ML estimates for real and hypothetical materials:

[ML-r2SCAN+rVV10] orthorhombic Al5 Sb3 Se1 Si1 (510) (C2221): surface energy γ = 0.78 J m⁻²